B1 magnesium monoxide, $\mathrm{Au_{Mg}}$ defect
functional: ML-r2SCAN with HSE06 band edges
remark: further charges may be stable
trap level E$_{t}$ − E$_{v}$ (+/0): 2.71 eV

monoclinic Ag$_{2}$Mg$_{2}$SiO$_{5}$ [Cc], $\mathrm{Cl_{O}}$ defect
functional: ML-r2SCAN with HSE06 band edges
remark: further charges may be stable
trap level E$_{t}$ − E$_{v}$ (+/0): 2.20 eV

cubic K$_{3}$NbO$_{4}$ [I$\bar{4}$3m], $\mathrm{Er_{K}}$ defect
functional: ML-r2SCAN with HSE06 band edges
remark: further charges may be stable; 4f levels left out
trap level E$_{t}$ − E$_{v}$ (+/0): 4.79 eV

orthorhombic MgBiO$_{2}$I [Cmcm], $\mathrm{Va_{I}}$ defect
functional: ML-DD-RSH-CAM
remark: further charges may be stable
trap level E$_{t}$ − E$_{v}$ (+/0): 3.42 eV

tetragonal Na$_{4}$UO$_{5}$ [I4/m], $\mathrm{O_{i}}$ defect
functional: ML-HSE06
remark: further charges may be stable
trap level E$_{t}$ − E$_{v}$ (+/0): 0.74 eV

orthorhombic scandium oxide chloride [Pmmn], $\mathrm{Zr_{Sc}}$ defect
functional: ML-r2SCAN+rVV10 with HSE06 band edges
remark: further charges may be stable
trap level E$_{t}$ − E$_{v}$ (+/0): 4.82 eV

Ta2Zn6In3Cu9Te20 [Pmn21], Sn on In's site
functional: ML-HSE06
remark: further charges may be stable
trap level E$_{t}$ − E$_{v}$ (+/0): 0.56 eV

orthorhombic CaCoO$_{2}$ [Cmcm], $\mathrm{Co_{i}}$ defect
functional: ML-r2SCAN with HSE06 band edges
remark: further charges may be stable
trap level E$_{t}$ − E$_{v}$ (+/0): 2.19 eV

monoclinic Cs$_{3}$BAs$_{2}$ [C2/c], $\mathrm{Va_{B}}$ defect
functional: ML-HSE06
remark: further charges may be stable
trap level E$_{t}$ − E$_{v}$ (+/0): 0.56 eV

tetragonal Al$_{2}$SiSe [I$\bar{4}$2d], $\mathrm{Se_{Al}}$ defect
functional: ML-DD-RSH-CAM
remark: further charges may be stable
trap level E$_{t}$ − E$_{v}$ (+/0): 0.34 eV

monoclinic ZnP$_{2}$S$_{6}$ [C2/c], $\mathrm{Al_{Zn}}$ defect
functional: ML-r2SCAN with HSE06 band edges
remark: further charges may be stable
trap level E$_{t}$ − E$_{v}$ (+/0): 1.65 eV

monoclinic RbPuP$_{2}$S$_{7}$ [P2$_{1}$/c], $\mathrm{Br_{S}}$ defect
functional: ML-HSE06
remark: further charges may be stable
trap level E$_{t}$ − E$_{v}$ (+/0): 1.53 eV